These calculated values have been blurred a little, so none is exact.

Approximate r2SCAN+rVV10 with HSE06 band edges puts the electron barrier from the lower sheet into the upper for HfSeS on MoSSe at -1.17 eV.
According to approximate r²SCAN, the migration barrier (in all three dimensions) for phosphorus interstitial migration in diamond-cubic Ge (Fd-3m, +1 charge state) equals about 0.62 eV.
The entry for a (10-11) grain boundary in Ru with C at interstitial site 3, in a 2-fold supercell records the approximate r2SCAN (VASP, on a learned potential's structure, cutoff ev: 450, mesh ang: 32, semicore: True) segregation energy per defect as about -0.3 eV.
For the top of the highest hop in which the guest moves for N migration by the vacancy mechanism in SiC (P63mc, 4H, on Si's site, paired with a vacancy of Si, charge -2, unpaired electrons: 1), the approximate HSE06 value is 4.69 eV.
With approximate r²SCAN, the unrelaxed work of separation for largely disordered Ti3La on amorphous HfO2 (remark: a learned potential made the glass) is about 3.84 J/m².
Going by approximate r2SCAN+rVV10 with HSE06 band edges, the valence offset (film less substrate) for the Se(10-10)/Nb2O5(001) interface should be about 3.05 eV.
The approximate r2SCAN+rVV10 with HSE06 band edges data give the valence offset (film less substrate) for P3221 SiO2(01-11) on R3m GeTe(11-20) as -5.10 eV.
At the approximate r2SCAN (VASP, relaxed) level, the segregation energy from the bulk for As_Si at the a-Ti0.50Si0.50/Si contact (sample 10, plane 1, site 2, neighbours: 2 Ti, 2 Si) is -1.06 eV.
Applied to the Si_Ge–S_Ge pair in diamond-cubic Ge, approximate HSE06 gives the binding energy (positive if they attract) (between neutral defects) as 0.0 eV.
The entry for the Ge/Si(001) heterostructure with an interfacial Ge or Si atom replaced by Pb (areal density 1.69 × 10¹⁴ cm⁻²) records the approximate HSE06 shift of the band offsets (Ge less Si) as -0.04 eV.
If approximate r²SCAN is used for nickel interstitial migration in bixbyite Y2O3 (Ia-3, +2 charge state, unpaired electrons: 2), the resulting migration barrier (in all three dimensions) is about 1.0 eV.
For reference, the approximate HSE06 + SOC segregation energy from the bulk for substitutional sulfur on silicon site 3 of atomic plane 1, surrounded by 2 Ti, 2 Ge and 1 Si, in wide sample 3 of an amorphous Ti0.50(Si,Ge)0.50 contact to Si0.5Ge0.5 is -3.04 eV.
In this work, the work of separation for Pnma SrTa2O6(100) on F-43m GaN(110) at the approximate r2SCAN+rVV10 level is about 1.41 J/m².
For the migration barrier (within the (0 0 1) plane) for Ar migration by the interstitial mechanism in La2O3 (P-3m1, hexagonal, charge 0), the approximate r²SCAN value is about 0.75 eV.
As for boron-vacancy-assisted migration of boron-site aluminum in zinc-blende BAs (F-43m, -3 charge state) (remark: The r2SCAN search in 216 sites also met a path whose top is at only about 3.4 eV), the migration barrier (in all three dimensions) with approximate HSE06 comes out at 4.0 eV.
In the case of Pnnm Zr2Se(100) on Pm-3m TiRe(111), the work of separation from approximate r2SCAN+rVV10 is about 3.2 J/m².
